compound  method  remark  electron barrier [eV]
F-43m AlSb(110) contacted by Fm-3m VH2(111)  ML-r2SCAN+rVV10 with HSE06 band edges  this method failed a lab check  0.85
F-43m CuI(100) contacted by Im-3m Nb(111), lattice match 2  ML-r2SCAN+rVV10 with HSE06 band edges  this method failed a lab check  1.61
Pnma Ca2GeO4(100) contacted by Pm-3m ErMg(100)  ML-r2SCAN+rVV10 with HSE06 band edges  this method failed a lab check; 4f levels left out  0.22
F-43m ZnSe(110) contacted by R32 Ni3Se2(10-11)  ML-r2SCAN+rVV10 with HSE06 band edges  this method failed a lab check  0.95
P63/mmc AlTi4N3(0001) on R-3m NaScO2(10-14)  ML-r2SCAN+rVV10 with HSE06 band edges  this method failed a lab check  1.11
I-4 ZnGa2Te4(100) contacted by P6/mmm YSi2(10-10)  ML-r2SCAN+rVV10 with HSE06 band edges  this method failed a lab check  0.92
I41/amd ScVO4(101) contacted by Cmmm Nb5B6(010)  ML-r2SCAN+rVV10 with HSE06 band edges  this method failed a lab check  0.28
Pmc21 AlGaN2(100) [wurtzite (11-20)] contacted by P63/mmc Ta2GaC(0001)  ML-r2SCAN+rVV10 with HSE06 band edges  this method failed a lab check  1.46
Fm-3m Pd(100) on F-43m InP(110)  ML-r2SCAN+rVV10 with HSE06 band edges  this method failed a lab check  0.41
F-43m AlP(111)A contacted by P-3m1 ZrTe2(0001)  ML-r2SCAN+rVV10 with HSE06 band edges  this method failed a lab check  1.60
I4/mmm BaO2(110) contacted by Cmce Ga(100), lattice match 4  ML-r2SCAN+rVV10 with HSE06 band edges  this method failed a lab check  1.16
I41/amd TiO2(101) contacted by Fd-3m ZrMo2(111)  ML-r2SCAN+rVV10 with HSE06 band edges  this method failed a lab check  0.08
Fm-3m Pb(110) on P-31m BaSb2O6(11-20)  ML-r2SCAN+rVV10 with HSE06 band edges  this method failed a lab check  1.18
I4/mcm W5Si3(101) on R-3 MnTiO3(10-14)  ML-r2SCAN+rVV10 with HSE06 band edges  this method failed a lab check  1.09
Fd-3m LiZn(100) on Ia-3 Dy2O3(110)  ML-r2SCAN+rVV10 with HSE06 band edges  this method failed a lab check; 4f levels left out  1.35
Fm-3m PtIn2(110) on P63/mmc MoS2(0001)  ML-r2SCAN+rVV10 with HSE06 band edges  this method failed a lab check  0.47
P31c Si3N4(10-10) contacted by Fm-3m TiN(100)  ML-r2SCAN+rVV10 with HSE06 band edges  this method failed a lab check  3.71
P63/mmc Mg(0001) on P4/nmm BaHI(001)  ML-r2SCAN+rVV10 with HSE06 band edges  this method failed a lab check  1.14
Pm-3m ScPt3(110) on Fm-3m SrF2(111)  ML-r2SCAN+rVV10 with HSE06 band edges  this method failed a lab check  2.91
P63mc CdSe(10-10) contacted by Fm-3m YP(100)  ML-r2SCAN+rVV10 with HSE06 band edges  this method failed a lab check  0.32
Pnma YScO3(100) contacted by Pm-3m SrTl(111)  ML-r2SCAN+rVV10 with HSE06 band edges  this method failed a lab check  2.12
Fm-3m LiF(100) contacted by Pm-3m TiIr3(100)  ML-r2SCAN+rVV10 with HSE06 band edges  this method failed a lab check  5.20
Pnma SrHfO3(001) contacted by Fm-3m TiN(100)  ML-r2SCAN+rVV10 with HSE06 band edges  this method failed a lab check  1.28
I4/mcm Ta5Si3(110) on Pmc21 AlGaN2(100) [wurtzite (11-20)]  ML-r2SCAN+rVV10 with HSE06 band edges  this method failed a lab check  1.75
F-43m GaSb(110) contacted by R-3m LiPb(10-11)  ML-r2SCAN+rVV10 with HSE06 band edges  this method failed a lab check  0.48
I4/mmm MoSi2(001) on I-42d MgGeAs2(001), fit 2  ML-r2SCAN+rVV10 with HSE06 band edges  this method failed a lab check  1.01
Fd-3m MgAl2O4(111) contacted by Pa-3 PdAs2(100), lattice match 2  ML-r2SCAN+rVV10 with HSE06 band edges  this method failed a lab check  4.11
P63mc PbI2(0001) [4H polytype] contacted by P-6m2 ZrTe(10-11)  ML-r2SCAN+rVV10 with HSE06 band edges  this method failed a lab check  0.10
Im-3m Cr(100) on C2221 Y3TaO7(010)  ML-r2SCAN+rVV10 with HSE06 band edges  this method failed a lab check  1.29
P-3m1 ThCu2P2(0001) contacted by Pm-3m TiRe(100)  ML-r2SCAN+rVV10 with HSE06 band edges  this method failed a lab check  -0.11
F-43m ZnS(110) contacted by Pm-3m TbMg(100)  ML-r2SCAN+rVV10 with HSE06 band edges  this method failed a lab check; 4f levels left out  1.13
I4/mmm Tb2O2Te(103) contacted by P63/mmc Co(0001)  ML-r2SCAN+rVV10 with HSE06 band edges  this method failed a lab check; 4f levels left out  0.54